Estimates for ideal, clean interfaces

ML-predicted r2SCAN+rVV10 gives a Ti3InN (100)/TiRu (110) junction a work of interfacial separation of 4.03 J m-2. ML-predicted r2SCAN+rVV10 predicts that a NdGa2 (10-11)/tantalum diboride (10-12) junction has a work of interfacial separation of 3.09 J m-2. ML-predicted r2SCAN+rVV10 gives a barium selenide (100)/calcium orthostannate (010) junction a work of interfacial separation of 0.86 J m-2. ML-predicted r2SCAN+rVV10 gives Pbcn V2C(110) on Pnnm PtGe2(110) a work of interfacial separation of 4.34 J m-2.